Estimates for ideal, clean interfaces

In(110) with a V3Sb(110) overlayer
functional: ML-r2SCAN+rVV10
interfacial work of separation: 3.18 J/m²

ZnV2O6(001) with a Ca4As2O(001) overlayer
functional: ML-r2SCAN+rVV10
interfacial work of separation: 1.39 J/m²

F-43m HfPdSn(100) on Fm-3m KCl(100)
functional: ML-r2SCAN+rVV10
interfacial work of separation: 0.71 J/m²

Na(111) with a Pt2Si(100) overlayer
functional: ML-r2SCAN+rVV10
interfacial work of separation: 1.91 J/m²

Pm-3m PdCu3(100) on Pm-3m LaPb3(100)
functional: ML-r2SCAN+rVV10
interfacial work of separation: 2.43 J/m²

CaNb2O6(010) with a Rb2PbCl6(110) overlayer
functional: ML-r2SCAN+rVV10
interfacial work of separation: 0.32 J/m²

CaSnF6(11-20) with a NbIr(100) overlayer
functional: ML-r2SCAN+rVV10
remark: this method failed a lab check: work of separation
interfacial work of separation: 2.73 J/m²

Pm-3n Mo3Ga(100) on R-3c Al2O3(01-12)
functional: ML-r2SCAN+rVV10
remark: this method failed a lab check: work of separation
interfacial work of separation: 1.96 J/m²

Cr(110) deposited on HfSi(210) (FeB structure)
functional: ML-r2SCAN+rVV10
remark: this method has passed no lab check, and failed one on pairs that react
interfacial work of separation: 3.67 J/m²

ZnSiAs2(100) with a ScPd3(100) overlayer
functional: ML-r2SCAN+rVV10
remark: this method failed a lab check: work of separation
interfacial work of separation: 2.15 J/m²

TiN(001) deposited on Ga2O3(010) (β-gallia structure)
functional: ML-r2SCAN+rVV10
remark: this method failed a lab check: a work of adhesion's change between two substrates
interfacial work of separation: 1.97 J/m²

Pm-3m TbMg(100) on Pm-3m ScAl3(100)
functional: ML-r2SCAN+rVV10
interfacial work of separation: 2.36 J/m²